Machine-learning estimates, not calculations

Crystal & Method & Remark & Work of separation [J/m²] \\
\hline
ZrSiO4(110) [I4_1/amd]/BaSiF6(11-20) [R-3m] & surrogate r²SCAN+rVV10 & - & 0.34 \\
VB(010) [Cmcm]/ScB2(10-11) [P6/mmm] & surrogate r²SCAN+rVV10 & - & 4.63 \\
YNi2(100) [Fd-3m]/Fe(110) [Im-3m] & surrogate r²SCAN+rVV10 & - & 3.55 \\
Fm-3m PbSe(111) on P63/m AcCl3(10-10) & surrogate r²SCAN+rVV10 & - & 0.3 \\
Ti3AlC(100) [Pm-3m]/TiAl(101) [P4/mmm] & surrogate r²SCAN+rVV10 & - & 3.49 \\
K(110) [Im-3m]/Pt(110) [Fm-3m] & surrogate r²SCAN+rVV10 & - & 1.87 \\
Ca3SiO(001) [Pnma]/K3AuO(110) [Pm-3m] & surrogate r²SCAN+rVV10 & - & 0.95 \\
Cr5B3(112) [I4/mcm]/CrO2(110) [P4_2/mnm] & surrogate r²SCAN+rVV10 & - & 3.39 \\
Pd3Sn(110) [Pm-3m]/LaScO3(100) [Pnma] & surrogate r²SCAN+rVV10 & this method failed a lab check: work of separation & 1.45 \\
Bi2Ru2O7(110) [Fd-3m]/Cs2PbCl6(110) [Fm-3m] & surrogate r²SCAN+rVV10 & this method failed a lab check: work of separation & 0.97 \\
RbTbS2(10-14) [R-3m]/ZrO2(210) [Pca2_1] & surrogate r²SCAN+rVV10 & - & 1.12 \\
Pm-3m YPt3(110) on R-3m LiRhO2(10-14) & surrogate r²SCAN+rVV10 & this method failed a lab check: work of separation & 2.3 \\
CdTe(111)A [F-43m]/PbBr2(001) [Pnma] & surrogate r²SCAN+rVV10 & - & 0.33 \\
Pm-3n Mo3Si(110) on Fm-3m Co2FeAl(110) & surrogate r²SCAN+rVV10 & - & 4.54 \\
ScPtSb(110) [F-43m]/InAs(100) [F-43m] & surrogate r²SCAN+rVV10 & - & 1.33 \\
MnPd(110) [P4/mmm]/Ge(111) [Fd-3m] & surrogate r²SCAN+rVV10 & this method failed a lab check: work of separation & 2.33 \\
Fm-3m ThN(100) on P4/mmm MnPd(101) & surrogate r²SCAN+rVV10 & - & 2.38 \\
LiPd(10-10) [P-6m2]/K2SiF6(110) [Fm-3m] & surrogate r²SCAN+rVV10 & this method failed a lab check: work of separation & 0.51 \\
Cu(001) on GaN(10−10) (wurtzite structure) & surrogate r²SCAN+rVV10 & this method failed its lab check & 2.05 \\
ThSe(100) [Fm-3m]/NdOCl(001) [P4/nmm] & surrogate r²SCAN+rVV10 & this method failed a lab check: work of separation & 0.86 \\
P6/mmm NbB2(0001) on F-43m GaAs(111)A & surrogate r²SCAN+rVV10 & this method failed a lab check: work of separation & 3.07 \\
Co2Si(100) [Pnma]/BaGeO3(001) [P2_12_12_1] & surrogate r²SCAN+rVV10 & this method failed a lab check: work of separation & 1.31 \\
BaSrTi2O6(100) [I4mm] [perovskite (110)]/GdGaO3(001) [Pnma] & surrogate r²SCAN+rVV10 & - & 3.1 \\
Li(110) [Im-3m]/LaMg2(110) [Fd-3m] & surrogate r²SCAN+rVV10 & - & 1.28 \\
Sr(111) on ZrSi2(001) (C49 structure) & surrogate r²SCAN+rVV10 & this method has passed no lab check, and failed one on pairs that react & 1.55 \\
MoSe2(0001) [P6_3/mmc]/CrGeTe3(0001) [R-3] & surrogate r²SCAN+rVV10 & - & 0.28 \\
P-3m1 SnSe2(0001) on R-3c GaBO3(10-11) & surrogate r²SCAN+rVV10 & - & 0.29 \\
Pt3Sn(111)/zircon-structured HfSiO4(101) interface & surrogate r²SCAN+rVV10 & this method failed a lab check: a work of adhesion's change between two substrates & 1.31 \\
Cmcm ZrSi(001) on Fm-3m Cu(100) & surrogate r²SCAN+rVV10 & - & 3.05 \\
Pa-3 PdSb2(100) on I-42m V3S(100) & surrogate r²SCAN+rVV10 & - & 2.31 \\
Nb4AlC3(0001) [P6_3/mmc]/Tm(0001) [P6_3/mmc] & surrogate r²SCAN+rVV10 & - & 3.48 \\
CoSi2(111) [Fm-3m]/Sn(110) [I4_1/amd] & surrogate r²SCAN+rVV10 & - & 1.72 \\